Estimated by a model fitted to DFT

Task: estimate the ML-estimated HSE06 result for the complex formed by interstitial vanadium and a C dopant on an O site in quartz (silicon dioxide) (P3<sub>2</sub>21, no. 154) (remark: shallow levels aren't counted).
Answer: E<sub>CBM</sub> - E(+4/+3) 7.44 eV

Task: estimate the ML-predicted HSE06 result for the V<sub>O</sub>–Te<sub>O</sub> complex in rock-salt magnesia.
Answer: binding energy E<sub>b</sub> for neutral defects (> 0 is attractive) 0.76 eV

Q: What does ML-estimated HSE06 give for the Si<sub>Al</sub>–Nb<sub>Al</sub> complex in corundum (aluminium oxide)?
A: The binding energy E<sub>b</sub> for (Nb<sub>Al</sub>-Si<sub>Al</sub>)′′′ from Nb<sub>Al</sub>′ + Si<sub>Al</sub>′′ (> 0 is attractive) is 1.12 eV.

Q: What does ML-estimated r2SCAN give for Zr migration by the vacancy mechanism in GaSb (F-43m) (zinc-blende, on Ga's site, paired with a vacancy of Ga, charge -2)?
A: The migration barrier is 1.81 eV.

Task: estimate the surrogate HSE06 result for the I<sub>O</sub>–Cu<sub>Ge</sub> complex in α-quartz germanium oxide (P3<sub>1</sub>21, no. 152) (remark: shallow levels aren't counted).
Answer: E(+2/+1) - E<sub>VBM</sub> 0.77 eV

Task: estimate the surrogate r2SCAN result for interstitial I diffusion in zinc-blende ZnTe (F-43m, no. 216) (1+ charge state).
Answer: migration barrier 0.93 eV

Task: estimate the ML-predicted HSE06 result for the Li<sub>i</sub>–Ga<sub>Al</sub> complex in wurtzite aluminum nitride.
Answer: binding energy E<sub>b</sub> for (Ga<sub>Al</sub>-Li<sub>i</sub>)<sup>•</sup> from Ga<sub>Al</sub><sup>×</sup> + Li<sub>i</sub><sup>•</sup> (> 0 is attractive) 0.08 eV

Task: estimate the ML-HSE06 result for the Si<sub>i</sub>–Na<sub>i</sub> complex in c-silicon (remark: shallow levels aren't counted).
Answer: E(+3/+1) - E<sub>VBM</sub> 0.16 eV

Q: What does estimated HSE06 give for the N<sub>i</sub>–Zr<sub>Cu</sub> complex in cuprite dicopper oxide?
A: The binding energy E<sub>b</sub> for (Zr<sub>Cu</sub>-N<sub>i</sub>)<sup>×</sup> from Zr<sub>Cu</sub><sup>•</sup> + N<sub>i</sub>′ (> 0 is attractive) is 1.51 eV.

Task: estimate the ML-estimated r2SCAN result for I migration by the vacancy mechanism in SiC (F-43m) (3C, on Si's site, paired with a vacancy of Si, charge +3).
Answer: migration barrier 6.22 eV

Task: estimate the estimated HSE06 result for Nb migration by the interstitial mechanism in ZrSiO4 (I41/amd) (zircon-type, charge +2).
Answer: migration barrier 0.6 eV

Q: What does ML-estimated HSE06 give for the V<sub>O</sub>–Zn<sub>Si</sub> complex in zircon-type hafnium orthosilicate?
A: The binding energy E<sub>b</sub> for (Zn<sub>Si</sub>-V<sub>O</sub>)<sup>•</sup> from Zn<sub>Si</sub>′ + V<sub>O</sub><sup>••</sup> (> 0 is attractive) is 2.23 eV.

Q: What does ML-HSE06 give for the Te<sub>N</sub>–B<sub>Ga</sub> complex in wurtzite gallium(III) nitride?
A: The binding energy E<sub>b</sub> for Fermi energy at the conduction band edge (> 0 is attractive) is 1.21 eV.

Task: estimate the surrogate HSE06 result for the Ni<sub>i</sub>–Re<sub>Si</sub> complex in zinc-blende SiGe (an ordered alloy) (remark: shallow levels aren't counted).
Answer: E(+2/+1) - E<sub>VBM</sub> 0.06 eV

Task: estimate the estimated HSE06 result for the Cu<sub>i</sub>–C<sub>i</sub> complex in diamond-cubic germanium (Fd-3m, no. 227).
Answer: binding energy E<sub>b</sub> for neutral defects (> 0 is attractive) 1.08 eV

Q: What does ML-predicted HSE06 give for the Cu<sub>i</sub>–Ta<sub>Hf</sub> complex in monoclinic hafnium dioxide?
A: The binding energy E<sub>b</sub> for (Ta<sub>Hf</sub>-Cu<sub>i</sub>)<sup>×</sup> from Ta<sub>Hf</sub><sup>×</sup> + Cu<sub>i</sub><sup>×</sup> (> 0 is attractive) is 0.66 eV.